SiGe (Ge fraction 0.125)–SiGe (Ge fraction 0.59375) heterointerface, (001) orientation, at the in-plane lattice constant of Si; ML-HSE06 + SOC (remark: this method failed a lab check); ΔEc (Si₀.₄₀₆₂₅Ge₀.₅₉₃₇₅ relative to Si₀.₈₇₅Ge₀.₁₂₅): 0.18 eV
SiGe (Ge fraction 0.46875)–Ge heterointerface, (110) orientation, at the in-plane lattice constant of GaAs; ML-HSE06 + SOC (remark: this method failed a lab check); ΔEc (Ge relative to Si₀.₅₃₁₂₅Ge₀.₄₆₈₇₅): 0.16 eV